Estimated by a model fitted to DFT

With surrogate HSE06, we obtain for one N atom in an interstitial position next to Sc on the Si sublattice in 4H-SiC (remark: shallow levels aren't counted) an energy of the 0/-1 transition above the valence band top of 1.58 eV.

With surrogate HSE06, we obtain for a Mn_Ga substitution paired with manganese replacing a gallium atom in wurtzite GaN (P63mc) (remark: shallow levels aren't counted) a E_C − ε(0/-1) of 1.51 eV.

Calculations on one C atom in place of a host Hf atom in the first coordination shell of B at a site normally held by Hf in monoclinic HfO2 with estimated HSE06 yield a binding energy of the complex formed via B_Hf(-1) + C_Hf(0) → B_Hf–C_Hf(-1) of 1.05 eV.

Calculations on Se occupying one O site as a nearest neighbour of the Ca_Al substitutional defect in α-Al2O3 with ML-predicted HSE06 yield a binding energy (positive if they attract) (Ca_Al(-1) + Se_O(0) → Ca_Al–Se_O(-1)) of 0.16 eV.

Calculations on the O interstitial next to a single Cr interstitial in Si-I with surrogate HSE06 (remark: shallow levels aren't counted) yield a transition level for +1/0 relative to the VBM of 1.13 eV.

Calculations on the Nb_Zr-Ti_Zr pair in monoclinic ZrO2 (P21/c) with surrogate HSE06 (remark: shallow levels aren't counted) yield a ε(+2/+1) measured down from the conduction band edge of 4.98 eV.

Calculations on the nearest-neighbour pair of an extra Co atom between lattice sites and the Mg_Al substitutional defect in wurtzite AlN (P63mc) with ML-estimated HSE06 yield a binding energy (attraction positive) for Mg_Al(-1) + Co_i(0) → Mg_Al–Co_i(-1) of 0.35 eV.

With estimated HSE06, we obtain for F substituting for As paired with a Fe atom at an interstitial site in zinc-blende GaAs a charge-conserving binding energy for F_As(0) + Fe_i(+1) → F_As–Fe_i(+1) of 0.7 eV.

Calculations on Sb substituting for B with the Be interstitial as its nearest neighbour in cubic BN with ML-HSE06 (remark: shallow levels aren't counted) yield a +2/+1 thermodynamic level (from VBM) of 3.45 eV.

Calculations on Be on Si's site next to Nb on Si's site in α-quartz SiO2 with estimated HSE06 (remark: shallow levels aren't counted) yield a transition level above valence band (-1/-2) of 6.81 eV.

With ML-HSE06, we obtain for P on C's site next to interstitial Mn in C (Fd-3m) a binding energy for E_F pinned at the valence band's top of -1.82 eV.